Rough figures, taken from calculations and perturbed at random.

In the case of the Ti(Al)-Zr(Al) complex in wurtzite aluminium nitride (P6₃mc), the (0/-) level relative to the valence band maximum from approximate HSE06 is 4.4 eV.
With approximate r²SCAN, the segregation energy from bulk InP for Sn incorporated on Ga or In sites at the In₀.₅Ga₀.₅As/InP(001) heterojunction interface (0.72×10¹⁴ cm⁻²) is -0.14 eV.
Based on approximate HSE06 with spin–orbit coupling, the E_seg (bulk → site) for substitutional Se on Si site 1 of plane 1, with 4 Si nearest neighbors, in sample 2 of an amorphous Ti₀.₃₃Si₀.₆₇ contact to Si is estimated at about -1.44 eV.
Note on the v(Ge)-Hᵢ complex in rutile germanium oxide (P4₂/mnm) (remark: v_Ge–H_i can rearrange into a lower defect; v_Ge can rearrange into a lower defect): pairing energy (positive if bound) for (v(Ge)-Hᵢ)′′ from v(Ge)′′′ + Hᵢ• with approximate HSE06 is about 2.70 eV.
Entry for diffusion of O-site N via O vacancies in rocksalt magnesia (singly positive): approximate HSE06 3D migration energy barrier Em = about 1.91 eV.
With exchange and correlation described by approximate HSE06 (VASP, unrelaxed, k points: 2), the electron Schottky barrier shift ΔφBn for substitutional B on Si site 1 of plane 4, with 4 Si nearest neighbors, in sample 26 of an amorphous Ti₀.₅₀Si₀.₅₀ contact to Si is 0.72 eV.
If approximate r²SCAN is used for Al substituting for Ge or Si at the Si/Si₀.₇₅Ge₀.₂₅(001) interface (0.83×10¹⁴ cm⁻²) (remark: the alloy is an ordered stand-in), the resulting segregation energy from bulk Si₀.₇₅Ge₀.₂₅ is -0.02 eV.
Applied to the Ir(In) alloy at 400 K, approximate r²SCAN gives the lowest site segregation energy ΔE_seg as -1.36 eV.
Checked the approximate r²SCAN+rVV10 with HSE06 band edges valence-band offset (CF minus YOBr) for the YOBr/CF vdW heterojunction (remark: this method failed a lab check: barrier for holes) and got -1.43 eV.
This section concerns La migration by the vacancy mechanism in SnO2 (P42/mnm, rutile, on Sn's site, paired with a vacancy of Sn, charge -5) (remark: The guest and the vacancy have formal charges of one sign, so they may repel, and be kept together only by the definition), whose highest transition-state energy among solute hops in approximate r²SCAN is 1.1 eV.
Applied to C for Si in the film (site 5, with 6 Ti and 2 Si as neighbours) at a contact of amorphous Ti0.50Si0.50 on Si, sample 7, approximate r²SCAN (VASP, relaxed) gives the electron Schottky barrier shift ΔφBn as 0.0 eV.
In the approximate r²SCAN+rVV10 with HSE06 band edges description of the WTe₂/MoSe₂ vdW heterojunction (remark: this method failed a lab check: barrier for holes), the valence-band offset (MoSe₂ minus WTe₂) is about -0.55 eV.
Our approximate r²SCAN (VASP, relaxed, force limit: 0.01, k points: 4) estimate of the E_seg (bulk → site) for P for Si in plane 5 (site 1, with 1 Ge and 3 Si as neighbours) at a contact of amorphous Ti0.62(Si,Ge)0.38 on Si0.5Ge0.5, sample 3 is -0.9 eV.
The approximate HSE06 result for the E(Ge site, 1st atomic layer of Ge) − E(main interface site) of substitutional In on the Ge site at the GaAs/Ge(001) interface (1.55×10¹⁴ cm⁻²) is about -0.01 eV.
